Output of a DFT surrogate for real and hypothetical materials (not simulated directly)

Pd(001) bonded to BiOCl(001) / ML-r²SCAN+rVV10 with HSE06 band edges / φ_Bn: 0.13 eV
Au(001) bonded to Nb2O5(100) / ML-r²SCAN+rVV10 with HSE06 band edges / φ_Bn: 0.42 eV
Sn(100) on MgTiO3(10−14) (ilmenite structure) / ML-r²SCAN+rVV10 with HSE06 band edges / φ_Bn: 1.03 eV
Cr(110) on ScPO4(100) (zircon structure) / ML-r²SCAN+rVV10 with HSE06 band edges / φ_Bn: 1.98 eV
TiAl(101) on CaWO4(001) (scheelite structure) / ML-r²SCAN+rVV10 with HSE06 band edges / φ_Bn: 0.98 eV
Rh(111) bonded to MgTiO3(0001) / ML-r²SCAN+rVV10 with HSE06 band edges / φ_Bn: 2.28 eV
NiAl(110) bonded to α-cristobalite-type SiO2(101) / ML-r²SCAN+rVV10 with HSE06 band edges / φ_Bn: 3.93 eV
Sn(100) bonded to Sr-terminated SrHfO3(101) / ML-r²SCAN+rVV10 with HSE06 band edges / φ_Bn: 2.23 eV